PbDy2Te4 (P2/m) | ML-r²SCAN | shear modulus 21.4 GPa
TaVO5 (P4332) | ML-r2SCAN+U (remark: without LO-TO splitting) | top optical phonon 1065 cm⁻¹
Sc₁₂Mg₃Zr (P4/mmm) | ML-r²SCAN | energy of formation 0.03 eV per atom
WH₄Ge₈O₆ (Fd-3m) | ML-r2SCAN+rVV10 | hole mass 3.5 m_e